According to ML-r2SCAN, Er$_{2}$Hf$_{5}$Nb$_{2}$Te$_{2}$ [No. 44] has a highest phonon frequency of 209 cm-1.

At the ML-r2SCAN level, Ta3GaAsP8O31 [Immm] shows a highest phonon frequency of 1273 cm-1.